Task: estimate the ML-r²SCAN result for the (3 1 1̄) face of SrAg₁₁Zn in C2/m.
Answer: workfunction 3.83 eV

Q: What does ML-r2SCAN+rVV10 give for the (110) surface of Nd2RhGe3 in Pmm2?
A: The workfunction is 3.75 eV.